Zn4As4IrOsRh2 in I4mm
functional: ML-r2SCAN meta-GGA
predicted fundamental gap including spin–orbit effects: 0.00 eV

Au2AlS in P4/mmm
functional: ML-r2SCAN meta-GGA
predicted fundamental gap including spin–orbit effects: 0.00 eV

ScO4N in I4/m
functional: ML-HSE06 hybrid DFT
predicted fundamental gap including spin–orbit effects: 4.74 eV

Ta6MnSb in Pm-3
functional: ML-r2SCAN meta-GGA
predicted fundamental gap including spin–orbit effects: 0.00 eV

InAgTi in F-43m
functional: ML-HSE06 hybrid DFT
predicted fundamental gap including spin–orbit effects: 0.54 eV

Ca2S3O8 in P-1
functional: ML-HSE06 hybrid DFT
predicted fundamental gap including spin–orbit effects: 5.19 eV

AlZnNOF6 in P3
functional: ML-HSE06 hybrid DFT
predicted fundamental gap including spin–orbit effects: 4.54 eV

NpTlCs2Cl6 in P1
functional: ML-r2SCAN+rVV10
predicted fundamental gap including spin–orbit effects: 1.43 eV